Machine-learning estimates, not calculations

crystal, space group, system, functional, result
Mo, Im-3m, "vacancy-mediated Ca diffusion, bcc, on Mo's site, paired with a vacancy of Mo", estimated r2SCAN, migration barrier 1.64 eV
ZnO, -, "Te_O with a neighbouring V_O, q = +2, wurtzite", surrogate HSE06, diffusion barrier 2.15 eV
Si, Fd-3m, "Cd substituting Si and migrating via a Si vacancy carrying total charge 0, diamond-cubic", ML-estimated HSE06, energy barrier for diffusion (excluding formation) 1.84 eV
LiTaO3, R3c, "Ge interstitial, q = +2, rhombohedral", ML-predicted r2SCAN, energy barrier for diffusion (excluding formation) 1.59 eV
LaAlO3, -, "mobile interstitial Ta in charge state +1, rhombohedral", estimated r2SCAN, migration barrier 1.52 eV
GaN, -, "Zr interstitial, q = +4, wurtzite", estimated r2SCAN, kinetic barrier to long-range diffusion 1.71 eV
Si3N4, P63/m, "interstitial Sr atoms carrying total charge +2, β-phase", ML-predicted r2SCAN, rate-limiting migration barrier 0.16 eV
TaN, -, "Re substituting N and migrating via a N vacancy, WC-type", estimated r2SCAN, hopping barrier for long-range diffusion 4.77 eV
InGaAs2, -, "diffusing H interstitials [-1], ordered zinc-blende", estimated r2SCAN, migration barrier 0.72 eV
CdTe, -, "interstitially diffusing C with charge 0, zinc-blende", estimated r2SCAN, rate-limiting migration barrier 0.67 eV
C, Fd-3m, "O in interstitial configuration [-2], diamond-cubic", ML-predicted r2SCAN, migration barrier 2.52 eV
GaSb, F-43m, "Ca in interstitial configuration [+2], zinc-blende", ML-r2SCAN, migration barrier 1.21 eV
SiC, P63mc, "gold migration by the vacancy mechanism, 4H, on Si's site, paired with a vacancy of Si, charge -1", ML-estimated r2SCAN, migration barrier 4.55 eV
AlN, -, "+1 state of diffusing Cr interstitials, wurtzite", ML-r2SCAN, rate-limiting migration barrier 2.15 eV
SnO2, -, "mobile interstitial I with charge -1, rutile", ML-estimated HSE06, rate-limiting migration barrier 0.73 eV
ZrO2, -, "B_Zr + V_Zr complex carrying total charge -5, monoclinic", surrogate r2SCAN, hopping barrier for long-range diffusion 2.42 eV
BAs, F-43m, "vacancy-assisted Ge on B sites (with V_B) in charge state +2, zinc-blende", surrogate r2SCAN, migration barrier 4.31 eV
Al2O3, R-3c, "Ag migration by the interstitial mechanism, corundum, charge 0", ML-predicted r2SCAN, kinetic barrier to long-range diffusion 1.25 eV
NiSi2, -, "Ag_Si-V_Si pair, fluorite-type", ML-estimated r2SCAN, migration enthalpy 1.9 eV
SnO, P4/nmm, "Mo migration by the interstitial mechanism, tetragonal, charge +4", ML-predicted HSE06, migration barrier 1.23 eV
ZnSe, -, "0 state of C(i), zinc-blende", ML-estimated r2SCAN, energy barrier for diffusion (excluding formation) 0.97 eV
zinc-blende ZnS, -, Ti in interstitial configuration carrying total charge +4, ML-estimated r2SCAN, hopping barrier for long-range diffusion 1.82 eV
Ge, Fd-3m, "diffusing Cr interstitials with charge +2, diamond-cubic", ML-estimated r2SCAN, long-range migration barrier 0.63 eV
GaP, -, "+1 state of mobile interstitial Co, zinc-blende", estimated HSE06, migration energy 0.7 eV
MgO, Fm-3m, "-1 state of substitutional Sb on the Mg sublattice diffusing with a Mg vacancy, rock-salt", surrogate r2SCAN, activation energy for migration 2.75 eV
rutile GeO2, -, diffusing C interstitials [-2], ML-predicted r2SCAN, energy barrier for diffusion (excluding formation) 1.75 eV
hexagonal La2O3, -, -1 state of Cu_i, ML-estimated HSE06, migration enthalpy 0.71 eV
TiO2, I41/amd, "manganese migration by the interstitial mechanism, anatase, charge +2", ML-estimated r2SCAN, migration barrier 0.76 eV
Sc2O3, -, "interstitially diffusing Mn with charge +3, bixbyite", estimated r2SCAN, migration energy 1.31 eV
InP, F-43m, "Mo in interstitial configuration carrying total charge +3, zinc-blende", ML-predicted r2SCAN, hopping barrier for long-range diffusion 1.62 eV
WS2, P63/mmc, "interstitial Br diffusion, bulk 2H, charge +1", ML-predicted HSE06, rate-limiting migration barrier 1.25 eV
ZnTe, F-43m, "Sn on interstitial sites in the +2 charge state, zinc-blende", ML-r2SCAN, long-range migration barrier 0.97 eV